Surrogate-model predictions for real and hypothetical materials (not simulated directly):

Compound  Symmetry  Functional  Result
Ba2CeO16PuV4  P-3m1  ML-r²SCAN  high-frequency dielectric constant ε_∞ (r2SCAN) 4.00
BaCuF4  I4/mcm  ML-r2SCAN and HSE06  ε_inf 2.22
Ga2GeN4Zn  P-42m  ML-HSE06  ε_inf 5.27
C18H16O6  P-1  ML-PBE0  ε_inf 2.82
AsCa2S2Sc  P4_2/mmc  ML-r²SCAN  high-frequency dielectric constant ε_∞ (r2SCAN) 8.2
Nb2O11P2Sr  R-3m  ML-PBEsol+U  ε_inf 4.05
AlBeInTe4  I-4  ML-r²SCAN  high-frequency dielectric constant ε_∞ (r2SCAN) 7.92
ErTe2Tl  R-3m  ML-r2SCAN and r2SCAN+rVV10  ε_inf 9.0
AlBaKMoO6  F-43m  ML-r²SCAN  ε_inf 4.94
ZrCu(BO3)2  R-3  ML-r²SCAN  high-frequency dielectric constant ε_∞ (r2SCAN) 4.31
FeKSe2  C2/c  ML-HSE06  ε_inf 5.30
Ti7V17O56  P-1  ML-HSE06  ε_inf 4.64
GaK2NaP2  Ibam  ML-r2SCAN and r2SCAN+rVV10  ε_inf 5.78
magnesium metaphosphate  P2_1/c  ML-HSE06  ε_inf 2.38
sodium ditellurite  C2/c  ML-HSE06  ε_inf 3.33
F7FeHgZn  P2_1/c  ML-HSE06  ε_inf 2.59
AsFO4Zr  C2/c  ML-HSE06  ε_inf 3.05
SrCaAl5S9I·H2S  P1  ML-HSE06  ε_inf 4.18
Rb2KInF6  I4/m  ML-HSE06  ε_inf 1.99
AlCsF6Zn  P-31c  ML-HSE06  ε_inf 1.93
As3KO12Zr2  R-3  ML-HSE06  ε_inf 2.83
GeTe4Tl4  R-3m  ML-HSE06  ε_inf 15.3
K15Li2Pu10S30Tl3  C2/m  ML-HSE06  ε_inf 5.55
KS4SnTb  P2_1  ML-r2SCAN and r2SCAN+rVV10  ε_inf 4.68
In2Se2Te  I4_1md  ML-r2SCANh  ε_inf 5.63
B4GdIn3O12  R32  ML-HSE06  ε_inf 3.24
Ga3O7Ta  Cmcm  ML-HSE06  ε_inf 4.07
Ba2CdSe3  Pnma  ML-HSE06  ε_inf 5.52
Na3Li2La5H10N10  P-1  ML-r²SCAN  high-frequency dielectric constant ε_∞ (r2SCAN) 4.74
Ca3Nb2O12Sc2Zn  Pn-3m  ML-r²SCAN  ε_inf 4.66
HgLu2O4  C2/m  ML-r2SCANh  ε_inf 4.24
Al2Ca2O9Sn2  Pbcn  ML-r²SCAN  ε_inf 3.29